Approximate values from a learned model for known or invented materials (not calculations):

With ML-r²SCAN+rVV10, we obtain for La6Ga11TaO28 [No. 5] a volume per atom of 13.1 A^3/atom.
With ML-HSE06, we obtain for a substitutional vanadium impurity at the Ge site in ordered Sn0.75Ge0.25O2 [No. 71] (remark: further charges may be stable) a (1+/0) defect level below the bottom of the conduction band of 1.52 eV.
With ML-r²SCAN+rVV10, we obtain for the interface between NiAl (110) and MoB (110) (remark: this method failed a lab check) a contact angle (CA) of 44 degrees.
Calculations on La2Ti6Cu2SnAu [No. 71] with ML-r2SCAN yield a spin polarization ratio at the Fermi level of 4 %.
Calculations on SrBiS3 [No. 12] with ML-r²SCAN with spin–orbit coupling yield a r2SCAN band gap with spin-orbit coupling of 0.88 eV.
With ML-r2SCAN, we obtain for PtAu2Li6 [P2/m] a cohesion energy of 2.98 eV atom⁻¹.
With ML-r2SCAN, we obtain for Si3AuB [No. 166] an ε″ (interband, 0.75 eV) of 10.5.
With ML-r²SCAN+rVV10, we obtain for Al8ZnSnAs2P8 [No. 160] a mean phonon frequency of 278 cm^-1.
With ML-r²SCAN+U, we obtain for FeSc2SiO6 [No. 1] a band gap pressure coefficient of -10 meV/GPa.
With ML-r2SCAN, we obtain for KNi2Ge2 [I4/mmm] a minimum plasma frequency of 2.16 eV.
Calculations on amorphous Mg84Sr12W4 oxynitride with 47% N with ML-r²SCAN+rVV10 (remark: a learned potential made the glass) yield an avg. CN of cations of 4.54.
With ML-r2SCAN, we obtain for CuInSiSe4 [No. 82] an effective mass of holes in the c direction of 1.23 m₀.
Calculations on C10H16Br2N2Rh [No. 2] with ML-r²SCAN+rVV10 shifted to the HSE06 gap yield a n(0) of 1.81.
With ML-r2SCAN, we obtain for Mo5Fe [No. 65] a ρ0λ product of 11.0 ×10⁻¹⁶ Ω m².
Calculations on CsNaTe [No. 62] with ML-HSE06+D3 yield a predicted smallest valence-to-conduction band separation at the same k-point of 2.91 eV.
With ML-r2SCAN, we obtain for Sr4Bi3SbAs6 [No. 111] a density of states at the Fermi energy of 0.300 per eV per atom.